Surrogate-model predictions for real and hypothetical materials (not calculations)

ordered Mg0.5Cd0.5GaAgSe3 (P-1) (evaluated at temperature T = 300 K) was studied in ML-r2SCAN+rVV10, where its heat capacity weighted anharmonic linewidth percent of frequency equals 5.2. Within ML-r²SCAN, TaVTi2 (Ccce) is found to have a log moment slope with log volume of 1.7. Within ML-r²SCAN, RhTi5 (P-62m) is found to have an interband ε2 (0.5 eV) of 79. Within ML-r²SCAN, TlNb4Sr3Ba8O24 (P-1) is found to have a resistivity times mean free path along best axis of 116 ×10⁻¹⁶ Ω m².